Task: estimate the ML-r2SCAN+U result for Y3TiO6 (space group Ia-3) (remark: without LO-TO splitting).
Answer: top optical phonon 605 cm-1

Q: What does ML-r2SCAN+U give for the MnCrF5(11-2) surface (space group C2/c)?
A: The surface energy is 0.59 J/m2.

Task: estimate the ML-r2SCAN+rVV10 result for melt-quenched amorphous Y0.51Zr0.4Si0.09O1.745 (remark: a learned potential made the glass).
Answer: Young's modulus 121 GPa

Task: estimate the ML-HSE06+SOC result for the AlGaAs (Al fraction 0.5625)/Ge heterojunction on a (001) ZnSe substrate (remark: this method failed a lab check).
Answer: electron barrier from the first layer into the second -0.24 eV

Q: What does ML-r2SCAN+rVV10 give for melt-quenched amorphous Lu0.39As0.16Sb0.3Se0.15 (remark: a learned potential made the glass)?
A: The formation energy is -0.99 eV/atom.

Q: What does ML-RPBE give for the V6PdSn(312) surface (space group Pm-3)?
A: The adsorption energy of O by RPBE is -2.52 eV.

Task: estimate the ML-r2SCAN+rVV10 result for hexagonal Ti2InN(0001) with a 1T'-MoTe2(001) overlayer (remark: this method failed a lab check).
Answer: work of separation 2.04 J/m²

Q: What does ML-r2SCAN+rVV10 with HSE06 band edges give for CuPd(110) on NaTaO3(120) (orthorhombic perovskite structure)?
A: The electron barrier is 0.52 eV.

Task: estimate the ML-r2SCAN+D3 result for melt-quenched amorphous Ga0.13Ge0.32Sb0.05S0.5 (remark: a learned potential made the glass).
Answer: formation energy -0.29 eV/atom

Q: What does ML-HSE06, on the structure from r2SCAN give for YNiIO6 (space group P312)?
A: The electronic permittivity in HSE06 is 3.68.

Task: estimate the ML-HSE06 result for YAg3S3 (space group Cmme).
Answer: electronic permittivity 6.78

Task: estimate the ML-HSE06+SOC result for Si0.375Ge0.5625Sn0.0625/Si0.8125Ge0.15625Sn0.03125 on Si0.875Ge0.125(001) (remark: this method failed a lab check).
Answer: electron barrier from the first layer into the second -0.15 eV